Values estimated by a neural network for known or invented materials

Within ML-r²SCAN+rVV10, quasi-harmonic to first order, tetragonal CuTe₂PS₂ (I-4m2, #119) is found to have a mean linear thermal expansion coefficient at room temperature from r2SCAN of 15 ppm/K.

Within ML-r²SCAN, quasi-harmonic to first order, hexagonal Ba₃SiO₅ (P6₃mc, #186) is found to have a mean linear thermal expansion coefficient at room temperature from r2SCAN of 12 ppm/K.

Within ML-DFT (r2SCAN), monoclinic Ba₂NbN₃ (C2/c, #15) is found to have an αV/3 at room temperature of 11 ppm/K.

monoclinic Ba₂Ca₃Zn₃O₈ (Cm, #8) was studied in ML-r²SCAN, quasi-harmonic to first order, where its mean linear thermal expansion coefficient at room temperature from r2SCAN equals 12 ppm/K.